All results below come from a machine-learned surrogate that estimates what the named method would give; none is a calculation or measurement. Some random noise has been added.

The short answer is that the ML-predicted r2SCAN+rVV10 relaxed work of adhesion for a film of Y(0001) on α-MoB-type MoB(112) with a sheet density of 2.6e14 N atoms per cm² at the interface (remark: this method has passed no lab check, and failed one on pairs that react) is 3.0 J/m².
The ML-predicted r2SCAN value of the relaxed work of separation (cost per unit area of detaching the film, with the impurity on the more favourable face) for Al(001) in contact with Al2O3(0001) (corundum structure) across an interface containing 6.1 Ti atoms per square nanometre (remark: not checked against measurements) is 1.75 J/m².
ML-predicted r2SCAN+rVV10 puts the film-substrate work of separation (including relaxation, with the impurity remaining on the surface where it is more stable) for Nb-ended aluminium diboride-type NbB2(0001) coated with Au(111), with 8.0e14 Ti atoms per square centimetre at the boundary (remark: this method has passed no lab check, and failed one on pairs that react) at 4.3 J/m².
The relaxed film-substrate work of separation obtained with ML-predicted r2SCAN+rVV10 for Sc(0001)/TaN-ended ε-Fe2N-type Ta2N(11-21) with 2.9e14 atoms/cm² of P between film and substrate (remark: this method has passed no lab check, and failed one on pairs that react) is 3.35 J/m².
For the interface between CuZn(110) and K2NiF4-type Sr2TiO4(001) containing S impurities at 1.2e15 cm⁻² (remark: this method failed a lab check: a work of adhesion's change between two substrates), the relaxed work of separation (cost per unit area of detaching the film, with the impurity on the more favourable face) at the ML-predicted r2SCAN+rVV10 level of theory is 0.6 J/m2.
Result for Ru(0001) deposited over Mn at a coverage of 3/4 ML on rhombohedral perovskite-type LaAlO3(10-14) (remark: not checked against measurements), ML-predicted r2SCAN level, work of separation: 1.89 J/m².
The ML-predicted r2SCAN+rVV10 value of the relaxed work of adhesion for an interface holding 2.8 H atoms per square nanometre between Ti(0001) and rock salt-type HfC(001) (remark: this method has passed no lab check, and failed one on pairs that react) is 3.3 J/m2.
Entry for B-ended ScB2(11-21) (aluminium diboride structure) covered first with F at a dose of 4.8e14 cm^-2 and then with W(110) (remark: this method has passed no lab check, and failed one on pairs that react): ML-predicted r2SCAN+rVV10 impurity-modified work of separation = 2.42 J/m2.
Checked the ML-predicted r2SCAN film-substrate work of separation (including relaxation, with the impurity remaining on the surface where it is more stable) for an interface holding 3.8 atoms/nm² of B between TiN(001) and C-ended ζ-Fe2N-type W2C(110) (remark: not checked against measurements) and got about 1.5 J/m².
In the ML-predicted r2SCAN+rVV10 description of rock salt-type TiN(110) coated with Cu(111), with 3.2 O atoms per square nanometre at the boundary (remark: this method has passed no lab check, and failed one on pairs that react), the work of separation (relaxed separated slabs minus the joined interface, per unit area, with the impurity on its preferred side) is about 1.69 J/m².
Density functional theory with ML-predicted r2SCAN+rVV10 puts the work of separation (relaxed, with the impurity staying on whichever surface gives the lower energy) for an interface holding 5.3e14 atoms/cm² of N between Ti(0001) and Ga-ended 211 MAX-type Ti2GaC(0001) (remark: this method has passed no lab check, and failed one on pairs that react) at 3.5 J/m².
